Machine-learning estimates, not calculations

With ML-HSE06, we obtain for the 1NN complex of Zr occupying one Ga site with a vacancy left by a missing As atom in zinc-blende GaAs a binding energy of the 0 complex of 0.89 eV.

Calculations on the Mo-on-Ga substitution directly beside an extra O atom between lattice sites in wurtzite GaN with estimated HSE06 yield a binding energy evaluated at mid-gap of 1.04 eV.